Estimates, from a fitted model

Each compound, then its ML-estimated rigidity [GPa]
Na0.7Ni0.25Co0.75O2 = 41.0
PdCoFe = 64
cubic Co2O3 (cobalt(III) oxide) (Ia-3) = 110
HfDy2Gd2 = 26.1
Ta4C2.08O0.6 (R-3m) = 148
Pd2Zr = 38.3
Fe2TiZnSb2 = 50.1
VMgCs3H10 = 11.4
Si0.79Ni0.21 (I-4) = 68
cubic Ba0.92Ni4Sn2.51Sb9.49 (Im-3) = 42.1
Rb2Ag2GeSe4 = 10.5
Sn0.98Pb0.02 = 18.7
cubic Sm2ZnO4 (Fd-3m) = 56
monoclinic Zn2GeP4O14 (C2/c) = 43.2
Ga2BaSc2O7 = 63
TiBa2SiO6 = 62